ML estimates for known or invented materials (not calculations):

When interstitial H in La2InAlO6 (P21/c) (in the growth that favours it most) is calculated with ML-r2SCAN with HSE06 band edges (remark: further charges may be stable), the defect formation enthalpy with the Fermi energy at midgap is 1.51 eV.
We ran ML-r2SCAN+rVV10 with HSE06 band edges on F on S's site in CsTmS2 (R-3m) (in the growth that favours it most) (remark: further charges may be stable) and found that its defect formation enthalpy with the Fermi energy at midgap is -0.31 eV.
We ran an ML model of the study of a defect (r2SCAN+rVV10, against HSE06's band edges) on the Ag_i defect in Mg2HgSe3 (Cc) (remark: further charges may be stable) and found that its energy of formation of the defect with the Fermi energy at the gap centre, in the growth limit that favours it is 0.60 eV.
When S vacancy in Li6Hg3As4S12 (R3) (in the growth that favours it most) is calculated with ML-r2SCAN with HSE06 band edges (remark: further charges may be stable), the defect formation enthalpy with the Fermi energy at midgap is 1.11 eV.
We ran ML-r2SCAN+rVV10 with HSE06 band edges on Be on Mg's site in MgBeSe2 (P3m1) (in the growth that favours it most) (remark: further charges may be stable) and found that its defect formation enthalpy with the Fermi energy at midgap is 0.01 eV.
We ran an ML model of the study of a defect (r2SCAN, against HSE06's band edges) on the F_S defect in Mg3HgS4 (P-43m) (remark: further charges may be stable) and found that its energy of formation of the defect with the Fermi energy at the gap centre, in the growth limit that favours it is 1.18 eV.
When the Ru_P defect in ZnP2 (zinc diphosphide) (P2_1/c) is calculated with an ML model of the study of a defect (r2SCAN, against HSE06's band edges) (remark: further charges may be stable), the energy of formation of the defect with the Fermi energy at the gap centre, in the growth limit that favours it is 3.22 eV.
We ran ML-r2SCAN+rVV10 with HSE06 band edges on Am vacancy in Al2AmS4 (Cccm) (in the growth that favours it most) (remark: further charges may be stable) and found that its defect formation enthalpy with the Fermi energy at midgap is 0.47 eV.
When In on Cu's site in CuRhO2 (R-3m) (in the growth that favours it most) is calculated with ML-r2SCAN with HSE06 band edges (remark: further charges may be stable), the defect formation enthalpy with the Fermi energy at midgap is 2.52 eV.
We ran ML-r2SCAN with HSE06 band edges on the C_N defect in sinoite (disilicon dinitride oxide) (defect formation energy minimized over growth conditions) (remark: further charges may be stable) and found that its defect formation enthalpy with the Fermi energy at midgap is 1.45 eV.
When O on Se's site in BiCuP2Se6 (P-31c) (in the growth that favours it most) is calculated with ML-r2SCAN with HSE06 band edges (remark: further charges may be stable), the defect formation enthalpy with the Fermi energy at midgap is 0.75 eV.
When interstitial Y in YSF (P21/m) (in the growth that favours it most) is calculated with ML-r2SCAN with HSE06 band edges (remark: further charges may be stable), the defect formation enthalpy with the Fermi energy at midgap is 2.12 eV.
We ran ML-r2SCAN with HSE06 band edges on the O_As defect in Be2Sn2As3P (C2) (defect formation energy minimized over growth conditions) (remark: further charges may be stable) and found that its defect formation enthalpy with the Fermi energy at midgap is 3.34 eV.
When the V_Se defect in BiTlSe3 (Cmc2_1) (defect formation energy minimized over growth conditions) is calculated with ML-r2SCAN+rVV10 with HSE06 band edges (remark: further charges may be stable), the defect formation enthalpy with the Fermi energy at midgap is 0.54 eV.
We ran ML-r2SCAN with HSE06 band edges on the Cl_O defect in Mg6GeO8 (Fm-3m) (defect formation energy minimized over growth conditions) (remark: further charges may be stable) and found that its defect formation enthalpy with the Fermi energy at midgap is 1.75 eV.
When the V_Sr defect in SrLaAgSe2Po (Cmcm) (defect formation energy minimized over growth conditions) is calculated with ML-r2SCAN+rVV10 with HSE06 band edges (remark: further charges may be stable), the defect formation enthalpy with the Fermi energy at midgap is 0.67 eV.
When the La_Ba defect in Ba3Ga2SnO8 (I222) (defect formation energy minimized over growth conditions) is calculated with ML-r2SCAN with HSE06 band edges (remark: further charges may be stable), the defect formation enthalpy with the Fermi energy at midgap is -0.62 eV.
When O on P's site in BaGe2P2 (P42mc) (in the growth that favours it most) is calculated with ML-r2SCAN with HSE06 band edges (remark: further charges may be stable), the defect formation enthalpy with the Fermi energy at midgap is 1.97 eV.
We ran ML-r2SCAN+rVV10 with HSE06 band edges on the V_O defect in Ba3Ca2Zn5Ge5O20 (Fdd2) (defect formation energy minimized over growth conditions) (remark: further charges may be stable) and found that its defect formation enthalpy with the Fermi energy at midgap is 0.53 eV.
When interstitial H in Li3BO3 (P21/c) (in the growth that favours it most) is calculated with ML-r2SCAN with HSE06 band edges (remark: further charges may be stable), the defect formation enthalpy with the Fermi energy at midgap is 2.11 eV.
When the Co_i defect in CdTe (cadmium telluride) (P6_3mc) is calculated with an ML model of the study of a defect (r2SCAN, against HSE06's band edges) (remark: further charges may be stable), the energy of formation of the defect with the Fermi energy at the gap centre, in the growth limit that favours it is 1.65 eV.
When Li vacancy in Li3Zn2SbO6 (C2/m) (in the growth that favours it most) is calculated with ML-r2SCAN with HSE06 band edges (remark: further charges may be stable), the defect formation enthalpy with the Fermi energy at midgap is 0.46 eV.
We ran an ML model of the study of a defect (r2SCAN, against HSE06's band edges, with one trapped carrier's self-interaction removed) on the H_i defect in Zn2TiO4 (zinc orthotitanate) (Imma) (remark: further charges may be stable) and found that its energy of formation of the defect with the Fermi energy at the gap centre, in the growth limit that favours it is 0.18 eV.
We ran ML-r2SCAN with HSE06 band edges on the V_Mg defect in K2MgSnTe4 (I-42m) (defect formation energy minimized over growth conditions) (remark: further charges may be stable) and found that its defect formation enthalpy with the Fermi energy at midgap is 1.21 eV.